Rough figures, taken from calculations and perturbed at random

Q: What does approximate r²SCAN give for interstitial Li (Li(i)) diffusion in monoclinic hafnia (1+ charge state)?
A: The E_m in the (1 0 0) plane is 1 eV.